Estimates, from a fitted model

# ML-estimated band gap [electron volts]; ML-estimated enthalpy of formation [eV/atom]
VZn$_{0.04}$Cu$_{1.96}$LaO$_{6}$: 2.06 -2.21
FeAs4Se7: 1.04 -0.18
Cs2 Pt1 S2: 1.91 -1.08
Sr$_{0.995}$Al$_{0.005}$O: 5.78 -3.07
Ti2Mn9Hg6Ge3O28: 2.21 -1.83
Br3 H5 O5 Ti1: 2.83 -1.20
As2 S8 Zn3: 2.39 -0.50
Ba1 Cd1 S4 Si1: 3.74 -1.38
Al$_{0.92}$Ga$_{0.08}$N: 5.76 -1.57
O4 Se4 Sm4 Te1: 1.52 -2.57
C6 Co1 Cs3 N6: 4.94 -0.22
Cu$_{1.95}$Ag$_{0.05}$FeSnSe$_{4}$: 1.13 -0.35
In$_{0.3}$Ga$_{0.7}$Sb (F$\bar{4}$3m): 0.48 -0.18
Ag3AsSe4 (Pmn21): 0.97 -0.11
TaCu$_{2.88}$Ag$_{0.12}$S$_{4}$ (P$\bar{4}$3m): 2.79 -0.70
I3S17Sb13: 1.62 -0.29
Gd$_{1.36}$Sc$_{0.64}$Se$_{3}$ (Cmcm): 1.12 -2.03
As2 Cs2 S6 Sn1: 2.05 -0.72
Ca2 O6 Ta1 Y1: 4.67 -3.52
F2 Pb4 S9 Si3: 2.47 -0.99
Zn$_{0.98}$Cu$_{0.02}$Te: 2.22 -0.59
K4 Mg1 Se6 Sn2: 2.05 -1.12
Fe1 Mn1 O1 S1: 1.81 -1.21
As1 Sn1 Te3: 0.54 -0.15
Nb1 O9 Rb1 Sn3: 3.74 -2.18
Ag2 O2 S2 Sn1 Zn1: 1.91 -0.84
BaYbO(AsO4): 3.73 -2.88
K$_{2}$Pb$_{0.98}$In$_{0.02}$I$_{5.97}$: 1.79 -0.97
K3 Sn1: 0.85 -0.22
Mn$_{0.3}$Bi$_{1.7}$S$_{3}$: 0.84 -0.41
Mg6 Sb6 Si1 Sr1: 0.88 -0.51
Ag$_{2}$Ge$_{0.3}$Si$_{0.7}$S$_{3}$: 2.45 -0.44